# Predictions of a model fitted to DFT for known or invented materials (not calculations)

Calculations on a pair of F_Ga and Ga_F antisite defects in BaCuF$_6$Ga in C2, monoclinic (charge: 0) with ML-DFT-r2SCAN yield an energy to exchange two nearby atoms of 3.0 eV. Calculations on a pair of Ti_Hf and Hf_Ti antisite defects in Hf$_3$O$_8$Ti in I$\bar{4}$2m, tetragonal (charge: 0) with ML-DFT-r2SCAN yield an energy to exchange two nearby atoms of 0.4 eV. With ML-r2SCAN+U, we obtain for the Sr–V exchange defect in O$_4$SrV$_2$ in P2$_1$/c, monoclinic (charge: 0) an energy to exchange two nearby atoms of 3.7 eV. Calculations on Ga and In on each other's sites in InGaAs2 in R3m (charge: 0) with ML-r2SCAN+rVV10 yield an energy to exchange two nearby atoms of -0.2 eV.